According to ML-r2SCAN, a neutral vacancy on the Zn sublattice (V_Zn) in hexagonal ZnCr2MnC2 (P6_3/mmc, no. 194) (at the Zn-rich extreme) has a formation enthalpy of 1.5 eV.
At the ML-r2SCAN level, a neutral vacancy on the Ag sublattice (V_Ag) in orthorhombic AgPtCa (Imma, no. 74) (at the Ag-rich extreme) shows a formation enthalpy of 1.0 eV.
According to ML-r2SCAN, a neutral vacancy on the Ag sublattice (V_Ag) in rhombohedral AgMg3O6 (R-3, no. 148) (at the Ag-rich extreme) has a formation enthalpy of 3.9 eV.
According to ML-r2SCAN, a neutral vacancy on the Re sublattice (V_Re) in orthorhombic Re5Si4 (Pnma, no. 62) (at the Re-rich extreme) has a formation enthalpy of 1.1 eV.
At the ML-r2SCAN level, a neutral In vacancy in Cr2InAs (Cmcm) (In-rich) shows a formation enthalpy of 1.2 eV.
At the ML-r2SCAN level, a neutral vacancy on the Nb sublattice (V_Nb) in orthorhombic Ir2CrNbZrHf (Pnma, no. 62) (at the Nb-rich extreme) shows a formation enthalpy of 2.8 eV.
At the ML-r2SCAN level, a neutral vacancy on the S sublattice (V_S) in orthorhombic Ba8P2S5 (Cmc2_1, no. 36) (at the S-rich extreme) shows a formation enthalpy of 4.9 eV.
At the ML-r2SCAN+rVV10 level, a neutral vacancy on the Se sublattice (V_Se) in rhombohedral Ca4Sr12PN3Se10 (R-3m, no. 166) (at the Se-rich extreme) shows a formation enthalpy of 5.2 eV.
According to ML-r2SCAN, a neutral Si vacancy in Pm2Ni3OsSi4 (P-4m2) (Si-rich) has a formation enthalpy of 2.6 eV.
According to ML-r2SCAN, a neutral vacancy on the Mg sublattice (V_Mg) in orthorhombic RhNiMg (Cmcm, no. 63) (at the Mg-rich extreme) has a formation enthalpy of 2.7 eV.
At the ML-r2SCAN level, a neutral Ru vacancy in ScRuAl3 (Pm-3m) (Ru-rich) shows a formation enthalpy of 3.3 eV.
According to ML-r2SCAN+U, a neutral vacancy on the O sublattice (V_O) in monoclinic CoS2O8 (C2/m, no. 12) (at the O-rich extreme) has a formation enthalpy of 0.9 eV.
According to ML-r2SCAN+U, a neutral vacancy on the O sublattice (V_O) in orthorhombic Al6Sr5O14 (Cmc2_1, no. 36) (at the O-rich extreme) has a formation enthalpy of 6.4 eV.
According to ML-r2SCAN, a neutral N vacancy in Mn3CuN (Pm-3m) (N-rich) has a formation enthalpy of 1.9 eV.
According to ML-r2SCAN+rVV10, a neutral vacancy on the Te sublattice (V_Te) in orthorhombic ScAgTeSe (I2_12_12_1, no. 24) (at the Te-rich extreme) has a formation enthalpy of 2.3 eV.
According to ML-r2SCAN, a neutral vacancy on the Te sublattice (V_Te) in monoclinic ordered Zn0.2Hg0.4Cd0.4Te (C2, no. 5) (at the Te-rich extreme) has a formation enthalpy of 1.8 eV.
According to ML-HSE06, a neutral O vacancy in GaZrAsO6 (P312) (O-rich) has a formation enthalpy of 3.8 eV.
At the ML-r2SCAN level, a neutral Rh vacancy in LuVPd3Rh3 (Cmmm) (Rh-rich) shows a formation enthalpy of 1.7 eV.
According to ML-r2SCAN+rVV10, a neutral vacancy on the Si sublattice (V_Si) in cubic Ni2SiS4 (Fd-3m, no. 227) (at the Si-rich extreme) has a formation enthalpy of 3.8 eV.
At the ML-r2SCAN level, a neutral vacancy on the C sublattice (V_C) in rhombohedral Ni7Ca3C2 (R-3m, no. 166) (at the C-rich extreme) shows a formation enthalpy of 0.6 eV.
According to ML-r2SCAN, a neutral vacancy on the C sublattice (V_C) in orthorhombic Zr6OC2 (Pnnm, no. 58) (at the C-rich extreme) has a formation enthalpy of 2.5 eV.
According to ML-r2SCAN, a neutral I vacancy in Cu4OI2 (P222) (I-rich) has a formation enthalpy of 2.1 eV.
At the ML-r2SCAN level, a neutral vacancy on the O sublattice (V_O) in orthorhombic AlLiK4O4 (Pbca, no. 61) (at the O-rich extreme) shows a formation enthalpy of 5.9 eV.
According to ML-r2SCAN, a neutral vacancy on the Pd sublattice (V_Pd) in orthorhombic PdPt (Cmcm, no. 63) (at the Pd-rich extreme) has a formation enthalpy of 1.0 eV.
According to ML-r2SCAN+rVV10, a neutral vacancy on the N sublattice (V_N) in cubic AlMn3N (Pm-3m, no. 221) (at the N-rich extreme) has a formation enthalpy of 1.7 eV.
According to ML-r2SCAN+rVV10, a neutral vacancy on the Ag sublattice (V_Ag) in monoclinic Ta2AgTe4 (Pm, no. 6) (at the Ag-rich extreme) has a formation enthalpy of 0.1 eV.
At the ML-r2SCAN level, a neutral vacancy on the In sublattice (V_In) in orthorhombic In2Sc5Te2 (Cmce, no. 64) (at the In-rich extreme) shows a formation enthalpy of 2.7 eV.
At the ML-r2SCAN level, a neutral vacancy on the O sublattice (V_O) in monoclinic NdTaO4 (P2/c, no. 13) (at the O-rich extreme) shows a formation enthalpy of 6.3 eV.
At the ML-r2SCAN level, a neutral vacancy on the Au sublattice (V_Au) in rhombohedral AuCs2H2 (R-3m, no. 166) (at the Au-rich extreme) shows a formation enthalpy of 0.8 eV.
According to ML-r2SCAN+rVV10, a neutral Y vacancy in YVO2 (P63/mmc) (Y-rich) has a formation enthalpy of 3.5 eV.
At the ML-r2SCAN level, a neutral vacancy on the Mn sublattice (v_Mn) in cubic V13Mn6N4 (Fd-3m, no. 227) (at the Mn-rich extreme) shows a formation enthalpy of 1.6 eV.
At the ML-r2SCAN level, a neutral vacancy on the Nb sublattice (V_Nb) in monoclinic NbAcS4 (C2/c, no. 15) (at the Nb-rich extreme) shows a formation enthalpy of 6.0 eV.